Surrogate-model predictions

formula & functional & remark & work of separation W$_{sep}$ [J/m^2] \\
\hline
LaVO$_{4}$ (010) covered by ZrC (100) & ML-estimated r2SCAN+rVV10 & this method failed a lab check: work of separation & 1.3 \\
Ba$_{2}$ZrO$_{4}$ (001) covered by Ta$_{2}$B (001) & ML-estimated r2SCAN+rVV10 & this method failed a lab check: work of separation & 1.19 \\
PaIr$_{3}$ (110) covered by TaNi$_{3}$ (010) & ML-estimated r2SCAN+rVV10 & - & 5.11 \\
Cu (111)/K-terminated cubic perovskite-type KMgF$_{3}$ (001) & ML-estimated r2SCAN+rVV10 & this method failed a lab check: a work of adhesion's change between two substrates & 0.29 \\
Al$_{3}$Sc (111)/Ti-terminated 211 MAX-type Ti$_{2}$GaC (0001) & ML-estimated r2SCAN+rVV10 & this method has passed no lab check, and failed one on pairs that react & 3.68 \\
Ca$_{3}$BiN (110) covered by Cr$_{2}$AlC (0001) & ML-estimated r2SCAN+rVV10 & this method failed a lab check: work of separation & 1.18 \\
Ag$_{2}$BaS$_{2}$ (0001) covered by CoSi$_{2}$ (110) & ML-estimated r2SCAN+rVV10 & this method failed a lab check: work of separation & 1.16 \\
P212121 BaGeO3(001) on P63mc InN(11-20) & ML-estimated r2SCAN+rVV10 & - & 0.78 \\
SnSe (111) (Cmcm) covered by VTc (100) & ML-estimated r2SCAN+rVV10 & this method failed a lab check: work of separation & 3.17 \\
PdHg (101) covered by AuSn (0001) & ML-estimated r2SCAN+rVV10 & - & 1.83 \\
NbPd$_{3}$ (101) covered by Y$_{2}$C (0001) & ML-estimated r2SCAN+rVV10 & - & 3.19 \\
P63/mmc Be(10-10) on Fm-3m Pb(100) & ML-estimated r2SCAN+rVV10 & - & 1.39 \\